Machine-learning estimates, not calculations

Formula	Symmetry	System	Functional	Remark	Result
ordered crystalline InGaZnO₄	P2/m	Tiᵢ diffusion, doubly positive	surrogate DFT-HSE06	-	migration barrier 1.11 eV
rutile SnO₂	P4₂/mnm	Teᵢ diffusion, doubly positive	estimated DFT-r2SCAN	-	migration barrier 0.98 eV
C54 TiSi₂	Fddd	diffusion of the Ba_{Ti}-V_{Ti} complex	ML-estimated DFT-r2SCAN	-	migration barrier 3.81 eV
hexagonal GaN	-	sulfur-vacancy pair (S_{N}–V_{Ga})	ML-estimated DFT-HSE06	shallow levels aren't counted	transition level above valence band (-1/-2) 1.89 eV
θ-Al₂O₃	C2/m	Fᵢ diffusion, singly positive	ML-predicted DFT-r2SCAN	-	migration barrier 1.35 eV
cubic ZnTe	-	lithium-niobium pair (Li_{Zn}–Nb_{Zn})	ML-predicted DFT-HSE06	-	binding energy (positive if they attract) (Fermi level at the valence band's top) 0.38 eV
4H-SiC	P6₃mc	palladium-hydrogen pair (Pd_{C}–Hᵢ)	estimated DFT-HSE06	shallow levels aren't counted	transition level above valence band (-1/-2) 2.81 eV
rock-salt TiC	Fm3̄m	diffusion of the In_{Ti}-V_{Ti} complex	ML-DFT-r2SCAN	-	migration barrier 5.33 eV
baddeleyite-type HfO₂	-	lithium-titanium pair (Li_{Hf}–Ti_{Hf})	surrogate DFT-HSE06	shallow levels aren't counted	transition level above valence band (-1/-3) 1.75 eV
Ge-I	-	silver-nitrogen pair (Ag_{Ge}–Nᵢ)	ML-estimated DFT-HSE06	-	binding energy (positive if they attract) (between neutral defects) 1.27 eV
zinc-blende BAs	F4̄3m	Srᵢ diffusion, doubly positive	estimated DFT-r2SCAN	-	migration barrier 1.82 eV
hafnium zirconium oxide HfZrO₄	Pc	boron-carbon pair (B_{Hf}–C_{O}), chemically ordered alloy	surrogate DFT-HSE06	-	binding energy (positive if they attract) (Fermi level at the host's own trapped hole's level) 2.9 eV
beta-Si₃N₄	-	zirconium substitutional on silicon complexed with vanadium at an interstitial site	ML-predicted DFT-HSE06	-	binding energy (positive if they attract) (Zr_Si(0) + vanadium_i(+1) → Zr_Si–vanadium_i(+1)) 0.59 eV
2H-WSe₂	P6₃/mmc	phosphorus-lithium pair (P_{Se}–Liᵢ)	ML-estimated DFT-HSE06	-	binding energy (positive if they attract) (between neutral defects) 1.87 eV
cubic InP	F4̄3m	gallium-strontium pair (Ga_{In}–Sr_{In})	estimated DFT-HSE06	-	binding energy (positive if they attract) (Ga_In(0) + Sr_In(+1) → Ga_In–Sr_In(+1)) 0.22 eV
α-quartz GeO₂	P3₁21	Pᵢ diffusion, triply positive	ML-estimated DFT-r2SCAN	-	migration barrier 1.61 eV
anatase TiO₂	-	carbon-hydrogen pair (C_{Ti}–Hᵢ)	ML-estimated DFT-HSE06	shallow levels aren't counted	transition level above valence band (+1/-1) 3.52 eV
zinc-blende GaAs	-	boron-sodium pair (B_{Ga}–Na_{Ga})	surrogate DFT-HSE06	shallow levels aren't counted	transition level above valence band (-1/-2) 0.42 eV
zinc-blende CdTe	F4̄3m	Sbᵢ diffusion, triply positive	ML-estimated DFT-r2SCAN	-	migration barrier 0.99 eV
cubic diamond (C)	-	chlorine-copper pair (Clᵢ–Cuᵢ)	ML-DFT-HSE06	-	binding energy (positive if they attract) (Fermi level at the valence band's top) -0.32 eV
rhombohedral YOF	R3̄m	Sbᵢ diffusion, net charge +5	estimated DFT-HSE06	-	migration barrier 3.07 eV
rhombohedral LiTaO₃	R3c	Geᵢ diffusion, net charge +4	surrogate DFT-HSE06	-	migration barrier 2.6 eV
zinc-blende GaP	F-43m	In on Ga's site next to interstitial Na	estimated DFT-HSE06	-	binding energy (positive if they attract) (Fermi level at the conduction band's bottom) 0.08 eV
α-quartz SiO₂	P3₂21	carbon-lithium pair (C_{O}–Liᵢ)	ML-estimated DFT-HSE06	-	binding energy (positive if they attract) (C_O(-1) + Li_i(+1) → C_O–Li_i(0)) 1.79 eV
cuprite Cu₂O	-	indium-manganese pair (In_{Cu}–Mnᵢ)	estimated DFT-HSE06	shallow levels aren't counted	transition level above valence band (+3/+2) 0.08 eV
zinc-blende SiGe	F-43m	interstitial Cr next to interstitial Li, an ordered alloy	ML-estimated DFT-HSE06	-	binding energy (positive if they attract) (Fermi level at mid-gap) 0.1 eV
monoclinic ZrO₂	-	silicon-cobalt pair (Si_{Zr}–Coᵢ)	ML-estimated DFT-HSE06	-	binding energy (positive if they attract) (between neutral defects) 1.03 eV
hafnon (HfSiO₄)	-	gallium-vacancy pair (Ga_{Si}–V_{Si})	estimated DFT-HSE06	shallow levels aren't counted	transition level below conduction band (0/-1) 5.93 eV
zinc-blende ZnS	F4̄3m	Reᵢ diffusion, doubly positive	ML-DFT-r2SCAN	-	migration barrier 1.06 eV
bulk 2H-MoS₂	P6₃/mmc	interstitial vanadium diffusion, singly positive	ML-DFT-HSE06	-	migration barrier 1.04 eV
diamond cubic Si	Fd3̄m	tungsten-oxygen pair (W_{Si}–Oᵢ)	ML-estimated DFT-HSE06	-	binding energy (positive if they attract) (Fermi level at mid-gap) 0.33 eV
β-Ga2O3	C2/m	F on O's site next to Sr on Ga's site	ML-predicted DFT-HSE06	shallow levels aren't counted	transition level above valence band (+1/0) 0.57 eV